# Estimates from a network trained on simulations for possibly hypothetical materials (not first-principles results)

- BaMgGaSi (R3m): ML-r²SCAN imaginary part of the dielectric constant due to interband transitions at 1 eV 12
- tetragonal AuSn3P2 (I4/mmm): ML-r²SCAN imaginary part of the dielectric constant due to interband transitions at 1 eV 48
- ZrGeGa4 (Cmcm): ML-r²SCAN imaginary part of the dielectric constant due to interband transitions at 1 eV 62
- monoclinic Ca3LaRu2 (C2/m): ML-r²SCAN imaginary part of the dielectric constant due to interband transitions at 1 eV 27
- CaPdMg4 (F-43m): ML-r²SCAN imaginary part of the dielectric constant due to interband transitions at 1 eV 40
- Er2Pd3Au3 (R32): ML-r²SCAN imaginary part of the dielectric constant due to interband transitions at 1 eV 19
- monoclinic K2Ca2InN2 (P2/m): ML-r²SCAN imaginary part of the dielectric constant due to interband transitions at 1 eV 2.8
- Mg10TaGa2B4 (I4mm): ML-r²SCAN imaginary part of the dielectric constant due to interband transitions at 1 eV 44
- cubic Co4Sb (Pm-3m): ML-r²SCAN imaginary part of the dielectric constant due to interband transitions at 1 eV 26
- tetragonal Lu2Pt2BiSb (I-42d): ML-r2SCAN+rVV10 imaginary part of the dielectric constant due to interband transitions at 1 eV 7
- rhombohedral Pd7InBi13 (R3): ML-r²SCAN imaginary part of the dielectric constant due to interband transitions at 1 eV 58
- monoclinic Ni4Ag2Au5 (Cc): ML-r²SCAN imaginary part of the dielectric constant due to interband transitions at 1 eV 41
- Pd6GaAu5 (P2/m): ML-r²SCAN imaginary part of the dielectric constant due to interband transitions at 1 eV 33
- tetragonal Ba2CuPtN (P4/mmm): ML-r²SCAN imaginary part of the dielectric constant due to interband transitions at 1 eV 8
- cubic MgIrCuZn (F-43m): ML-r²SCAN imaginary part of the dielectric constant due to interband transitions at 1 eV 30
- monoclinic Tl5ZrS6 (C2/m): ML-r²SCAN imaginary part of the dielectric constant due to interband transitions at 1 eV 3.3
- monoclinic Hf2AuGa2 (C2/m): ML-r²SCAN imaginary part of the dielectric constant due to interband transitions at 1 eV 32
- MnCrFe3B4W3 (Pmm2): ML-r²SCAN imaginary part of the dielectric constant due to interband transitions at 1 eV 46
- cubic Ba2Sr6Ag (Fm-3m): ML-r²SCAN imaginary part of the dielectric constant due to interband transitions at 1 eV 25
- rhombohedral Ag4AsSb3Te8 (R-3m): ML-r2SCAN+rVV10 imaginary part of the dielectric constant due to interband transitions at 1 eV 18
- As2N (P63/mmc): ML-r²SCAN imaginary part of the dielectric constant due to interband transitions at 1 eV 2.7
- Ca3Al2Si3 (Cmcm): ML-r²SCAN imaginary part of the dielectric constant due to interband transitions at 1 eV 20
- tetragonal HfTi2SnC (P4/mmm): ML-r²SCAN imaginary part of the dielectric constant due to interband transitions at 1 eV 31
- tetragonal Zn2Ni9Ga (P4/mmm): ML-r²SCAN imaginary part of the dielectric constant due to interband transitions at 1 eV 54
- monoclinic YMg2Sn4 (C2/c): ML-r²SCAN imaginary part of the dielectric constant due to interband transitions at 1 eV 47
- cubic CaZn (Pm-3m): ML-r²SCAN imaginary part of the dielectric constant due to interband transitions at 1 eV 6
- orthorhombic Zr24Mn2Ga3Ag3Pd24 (Amm2): ML-r²SCAN imaginary part of the dielectric constant due to interband transitions at 1 eV 40
- tetragonal Mn2Pd9Te (P4/mmm): ML-r²SCAN imaginary part of the dielectric constant due to interband transitions at 1 eV 43
- tetragonal CuPt6In (P4/mmm): ML-r²SCAN imaginary part of the dielectric constant due to interband transitions at 1 eV 42
- YPd6Ga4 (P-6m2): ML-r²SCAN imaginary part of the dielectric constant due to interband transitions at 1 eV 36
- monoclinic Mg8Rh2Sb (C2/m): ML-r²SCAN imaginary part of the dielectric constant due to interband transitions at 1 eV 36
- hexagonal Mo2Rh (P6_3/mmc): ML-r²SCAN imaginary part of the dielectric constant due to interband transitions at 1 eV 52